Approximate values: calculated results with some random noise added.

Entry for S migration by the interstitial mechanism in HfO2 (Pca21, polar orthorhombic, charge -2): approximate HSE06 hybrid DFT energy barrier for migration along [0 0 1] = 0.86 eV.
For migration of the manganese interstitial in zircon-type ZrSiO4 (q = 0, unpaired electrons: 3), the energy barrier for migration along [0 0 1] expected from approximate HSE06 hybrid DFT is about 0.2 eV.
The migration barrier for 3D percolation that approximate HSE06 hybrid DFT assigns to diffusion of tellurium-site selenium via tellurium vacancies in zinc-blende ZnTe (q = 0) is 1.8 eV.
Turning to migration of the nickel interstitial in bixbyite Y2O3 (q = +2, unpaired electrons: 2), the approximate HSE06 hybrid DFT migration barrier for 3D percolation amounts to about 1.2 eV.
The migration barrier in the (0 0 1) plane that approximate r2SCAN meta-GGA assigns to Mn migration by the interstitial mechanism in YOF (R-3m, rhombohedral, charge +2, unpaired electrons: 5) (remark: In r2SCAN the search met a form with two or more host atoms on other elements' sites, 2.6 eV under the path's top) is about 2.62 eV.
The approximate r2SCAN meta-GGA prediction for the migration barrier for 3D percolation of Al migration by the interstitial mechanism in ZnSe (F-43m, zinc-blende, charge +3) (remark: In r2SCAN a form with the displaced host atom further from the guest, or the host further rearranged, lies up to 0.2 eV below the lowest compact form) is about 1.28 eV.
As for migration of the silver interstitial in rhombohedral TaLiO3 (q = +2, unpaired electrons: 1), the migration barrier in the (0 0 1) plane with approximate HSE06 hybrid DFT comes out at about 1.39 eV.
For the migration barrier for 3D percolation for migration of the zinc interstitial in cuprite Cu2O (q = +2) (remark: In r2SCAN a form with the displaced host atom further from the guest, or the host further rearranged, lies up to 0.1 eV below the lowest compact form; The lowest form's or the saddle's largest moves, in the smaller cell and then in HSE06, add up to over 0.8 Å, so HSE06's value is less sure), the approximate r2SCAN meta-GGA value is about 0.4 eV.
Here the migration barrier in the (0 0 1) plane for migration of the silver interstitial in wurtzite ZnO (q = +1) is given by approximate HSE06 hybrid DFT as about 0.48 eV.
In the case of migration of the germanium interstitial in ordered ferroelectric Hf0.5Zr0.5O2 (q = 0), the energy barrier for migration along [0 0 1] from approximate HSE06 hybrid DFT is about 1.21 eV.
The entry for migration of the cobalt interstitial in θ-Al2O3 (q = 0, unpaired electrons: 1) records the approximate r2SCAN meta-GGA energy barrier for migration along [0 1 0] as 0.02 eV.
With the approximate r2SCAN meta-GGA functional, the migration barrier in the (0 0 1) plane for migration of the carbon interstitial in hexagonal BN (q = 0, unpaired electrons: 2) works out to about 0.1 eV.
For migration of the sodium interstitial in ordered crystalline ZnGaInO4 (q = +1), we find the approximate r2SCAN meta-GGA energy barrier for migration along [0 1 0] to be 0.9 eV.
In approximate r2SCAN meta-GGA, the migration barrier for 3D percolation associated with Au migration by the interstitial mechanism in LaAlO3 (R-3c, rhombohedral, charge +3) is 3.48 eV.
